# Approximate values from a learned model for materials that may not exist

ML-r²SCAN+rVV10 run on cubic C(100) covered by trigonal Ge2Sb2Te5(0001) (remark: this method failed a lab check) finished: interface separation energy = 1.21 J m⁻²
ML-r²SCAN+U run on Cl6 Cr6 O28 Pd6 Sr9 (space group P-1, No. 2) finished: electron effective mass m* = 4.9 mₑ
ML-r2SCAN meta-GGA run on Au7 Mg1 (space group R-3m, No. 166) finished: predicted energy band gap = 0.00 eV
ML-r2SCAN meta-GGA run on Al2 Ni1 Sn1 (space group P21/m, No. 11) finished: plasma energy = 5.72 eV
ML-HSE06 hybrid DFT run on Eu2 Na1 S3 (space group Immm, No. 71) finished: predicted energy band gap = 0.00 eV
an ML model of the study of adsorption in HSE06 (starting from r²SCAN's structures) run on CuHPO4 (copper(II) hydrogen phosphate) (space group R-3, No. 148), (2-1-16) slab finished: adsorption energy E_ads of H at the HSE06 level = -1.05 eV
ML-BEEF-vdW, on RPBE's structures run on Mo3Ge (space group Pm-3n), (100) surface finished: BEEF-vdW adsorption energy of CO = -1.66 eV
ML-r²SCAN with HSE06 band edges run on YTe on InAlP2(110) (remark: this method failed a lab check) finished: n-type SBH = 0.97 eV